Please note that all values here are machine-learned estimates of the indicated method's results, not actual calculations or measurements. Some random noise has been added.

If ML-estimated DFT-r2SCAN is used for a single F interstitial at the plane of contact between Re and Si(111) (remark: an idealized interface), the resulting segregation energy (negative when the best interface site is more stable than a site inside the semiconductor) is -1.3 eV.
Evaluating the work of separation for Zn(0001) deposited over a sheet density of 3.9e14 S atoms per cm² on C-ended WC(0001) (remark: this method has passed no lab check, and failed one on pairs that react) with ML-estimated r²SCAN+rVV10 gives about 1.60 J m-2.
Checked the ML-estimated r²SCAN+rVV10 interfacial work of separation (both surfaces relaxed, impurity retained by the one that binds it more strongly) for Ni(001) deposited over 11.3 atoms/nm² of H on baddeleyite-structured ZrO₂(1̄11) (remark: this method failed a lab check: a work of adhesion's change between two substrates) and got about 1.0 J m-2.
ML-estimated DFT-r2SCAN puts the best-site segregation energy for one Al atom in an interstitial position sitting between the HfN₀.₅₂O₁.₂₂ film and the SiGe(100) surface (remark: an idealized interface; a learned potential made the glass) at -3.96 eV.
The short answer is that the ML-estimated DFT-HSE06 pairing energy (neutral pair from neutral constituents, positive means attraction) for N on Sb's site next to interstitial Pd in zinc-blende GaSb (F-43m) is about 0.75 eV.
Turning to the (Be<sub>Si</sub>–F<sub>i</sub>) defect complex in Si, the ML-estimated DFT-HSE06 E<sub>b</sub> (energy cost of separating the pair) for neutral pair from neutral constituents amounts to 2.1 eV.
Based on ML-estimated r²SCAN+rVV10, the relaxed film-substrate work of separation for Ni(111) deposited over 1/2 ML of B on IrO₂(110) (remark: this method has passed no lab check, and failed one on pairs that react) is estimated at 3.84 J m-2.
Here the relaxed work of separation for the RuAl(110)/IrO₂(110) interface after the addition of 1.3e15 atoms/cm² of N (remark: this method has passed no lab check, and failed one on pairs that react) is given by ML-estimated r²SCAN+rVV10 as 2.2 J m-2.
Note on a single H interstitial in the interfacial region of Co/Si(100) (remark: an idealized interface): segregation energy (final minus initial energy as the dopant leaves the semiconductor interior for the best interface site) with ML-estimated DFT-r2SCAN is -1.0 eV.
The pair binding energy (positive = bound) for neutral defects that ML-estimated DFT-HSE06 assigns to the Mn-Zr pair (Mn_i–Zr_i) in zircon-type hafnium silicate is 0.7 eV.
Our ML-estimated DFT-r2SCAN estimate of the segregation energy for Se on the Si sublattice located at the SiGe(110)/Ni boundary (remark: an idealized interface) is -1.6 eV.
We report the ML-estimated DFT-r2SCAN best-site segregation energy for Mg substituting for Ge in the interfacial region of PtSi/Ge(111) (remark: an idealized interface) as -2.1 eV.
For the Ti_i–Vac_Ti pair in anatase TiO2 (I4_1/amd), the binding energy (positive if they attract) (between neutral defects) expected from ML-estimated DFT-HSE06 is about 8.96 eV.
The segregation energy (final minus initial energy as the dopant leaves the semiconductor interior for the best interface site) that ML-estimated DFT-r2SCAN assigns to the W/Si(100) interface with an interstitial Au atom (remark: an idealized interface) is about -2.8 eV.
Within the ML-estimated DFT-HSE06 approximation, the interstitial trapping energy (energy before capture minus energy after, neutral charge states throughout) for the defect in elemental silicon made by adding Ti at an interstitial site to the vacancy-dopant cluster GaV takes the value 2.7 eV.
Our ML-estimated DFT-HSE06 estimate of the E_bind (neutral pair from neutral constituents, positive = bound) for the (H_i + Pt_i) complex in zircon (ZrSiO4) is 1.8 eV.
